We used a machine-learned model to estimate what the named method would give for every value below; these are not calculations or measurements. Some random noise has been added.

System: the Hf5Si3/Ge(111) heterointerface hosting the Te_Ge substitutional defect (remark: an idealized interface); functional: ML-r2SCAN; dopant segregation energy (positive if the dopant prefers the semiconductor interior to every interface site): about -2.16 eV.
Result for antimony occupying one W site directly beside fluorine substituting for S in monolayer WS2, ML-HSE06 level, association energy (energy released on pairing, with all species neutral): about 2.8 eV.
With exchange and correlation described by ML-HSE06, the binding energy (positive if they attract) (between neutral defects) for the Pt–Fe complex (Pt_i–Fe_i) in cubic ZnS is 1.7 eV.
The ML-r2SCAN number for the interfacial dopant segregation energy of zirconium at an interstitial site at an interface site in the K (bcc)/Si(111) stack (remark: an idealized interface) is about -1.6 eV.
ML-HSE06 interstitial trapping energy (energy before capture minus energy after, neutral charge states throughout) for one sodium atom in an interstitial position attached to the dopant-decorated vacancy B4V in germanium (Ge): about 2.79 eV.
The E_b (isolated defects minus complex) for neutral defects that ML-HSE06 assigns to a vacancy of Si next to interstitial W in zinc-blende SiGe (F-43m, an ordered alloy) is about 2.2 eV.
Modelling the platinum–lithium complex (Pt_{Ge}–Li_{i}) in zinc-blende Si0.5Ge0.5 (an ordered alloy) with ML-HSE06, one finds that the binding energy (positive if they attract) (between neutral defects) is 1.9 eV.
